Re2SCl12 in P2_1/m, #11 by ML-r²SCAN+rVV10 -> electron band mass 15.2 m_e
C8H7BF3K in Pca2_1, #29 by ML-r2SCAN -> electron band mass 3.9 m_e
KCs2VCl5 in Immm, #71 by ML-r²SCAN+U+rVV10 -> electron band mass 4.6 m_e
HgZnTe2 in Pna21 by ML-r²SCAN+rVV10 -> electron band mass 0.065 m_e